Estimated by a model fitted to DFT

crystal  functional  remark  interfacial work of separation [J/m2]
P6/mmm LaCu2(0001) on P6/mmm TaB2(10-11)  ML-predicted r2SCAN+rVV10  -  2.8
P21/c Pt5Se4(001) on Fddd Ag2SO4(011)  ML-predicted r2SCAN+rVV10  this method failed a lab check: work of separation  0.7
I4/mmm Sr2ZnN2(001) on I41/a CaMoO4(001)  ML-predicted r2SCAN+rVV10  -  0.9
Nb6C5(021) [C2/m] covered by TaIr3(100) [Pm-3m]  ML-predicted r2SCAN+rVV10  -  4
CrB4(100) [Pnnm] covered by Ir(111) [Fm-3m]  ML-predicted r2SCAN+rVV10  -  4.8
GaS(0001) [P6_3/mmc] covered by YAg(100) [Pm-3m]  ML-predicted r2SCAN+rVV10  this method failed a lab check: work of separation  1.1
Hf(10-11) [P6_3/mmc] covered by Zr5Te4(110) [I4/m]  ML-predicted r2SCAN+rVV10  -  2
CuRhO2(01-12) [R-3m] covered by Gd2BiO2(001) [I4/mmm]  ML-predicted r2SCAN+rVV10  this method failed a lab check: work of separation  3.4
La(111) on Ta-ended TaN(10−12) (tungsten carbide structure)  ML-predicted r2SCAN+rVV10  this method has passed no lab check, and failed one on pairs that react  2.7
Fm-3m LaMg3(110) on Fm-3m CsH(110)  ML-predicted r2SCAN+rVV10  this method failed a lab check: work of separation  0.6
SnO2(110) [P4_2/mnm] covered by Os(0001) [P6_3/mmc]  ML-predicted r2SCAN+rVV10  this method failed a lab check: work of separation  2
P63/mmc Co(0001) on P21/c As2Se3(010)  ML-predicted r2SCAN+rVV10  this method failed a lab check: work of separation  1.8
SrMg(111) [Pm-3m] covered by WC(10-11) [P-6m2]  ML-predicted r2SCAN+rVV10  -  2.2
K2Te(111) [Fm-3m] covered by ScSb(100) [Fm-3m]  ML-predicted r2SCAN+rVV10  this method failed a lab check: work of separation  0.3
CaS(100) [Fm-3m] covered by In(001) [I4/mmm]  ML-predicted r2SCAN+rVV10  this method failed a lab check: work of separation  0.5
Na3Sb(0001) [P6_3/mmc] covered by InSb(111)A [F-43m]  ML-predicted r2SCAN+rVV10  -  0.7
ZnF2(101) [P4_2/mnm] covered by Al(100) [Fm-3m]  ML-predicted r2SCAN+rVV10  this method failed a lab check: work of separation  1.1
Pd(001) on MoO2(010) (tugarinovite structure)  ML-predicted r2SCAN+rVV10  this method has passed no lab check, and failed one on pairs that react  1.6
YNi2(110) [Fd-3m] covered by Co2Si(001) [Pnma]  ML-predicted r2SCAN+rVV10  -  4.6
RuTe2(111) [Pa-3] covered by Pd13Te3(111) [Fd-3m]  ML-predicted r2SCAN+rVV10  this method failed a lab check: work of separation  2.6
NaInSe2(10-11) [R-3m] covered by Ir2P(111) [Fm-3m]  ML-predicted r2SCAN+rVV10  this method failed a lab check: work of separation  1.3
PtGe(101) [Pnma] covered by Mg(10-10) [P6_3/mmc]  ML-predicted r2SCAN+rVV10  -  2.5
InSb(100) [F-43m] covered by TmIn3(100) [Pm-3m]  ML-predicted r2SCAN+rVV10  this method failed a lab check: work of separation  1.4
Cu3Sn(001) [Pmmn] covered by YP(100) [Fm-3m]  ML-predicted r2SCAN+rVV10  -  1